Surrogate-model predictions

According to estimated r²SCAN+rVV10, tetragonal Sr$_{2}$TiO$_{4}$ (001) on tetragonal Cu$_{2}$CdSiTe$_{4}$ (001) has a work of interfacial separation of 0.6 J/m2.
According to estimated r²SCAN+rVV10, hexagonal Ta$_{3}$AlC$_{2}$ (0001) on orthorhombic OsP$_{2}$ (010) (remark: this method failed a lab check: work of separation) has a work of interfacial separation of 5.6 J/m2.
According to estimated r²SCAN+rVV10, tetragonal HfO$_{2}$ (100) on cubic BN (110) has a work of interfacial separation of 2.6 J/m2.
At the estimated r²SCAN+rVV10 level, P63mc BeO(10-10) on P4bm Ba2TiSi2O8(100) shows a work of interfacial separation of 1.1 J/m2.